Surrogate-model predictions

1. cubic Li3Sb(100) covered by hexagonal TiSe(10-10): estimated r2SCAN+rVV10 (remark: this method failed a lab check: work of separation) interface separation energy 0.57 J m⁻²
2. tetragonal MnIr(112) covered by cubic CoSi2(111): estimated r2SCAN+rVV10 interface separation energy 3.86 J m⁻²
3. bcc Nb(111) covered by tetragonal Zr2Ni(101): estimated r2SCAN+rVV10 interface separation energy 3.89 J m⁻²
4. rhombohedral RbNdO2(0001) covered by orthorhombic SrSn(001): estimated r2SCAN+rVV10 (remark: this method failed a lab check: work of separation) interface separation energy 0.3 J m⁻²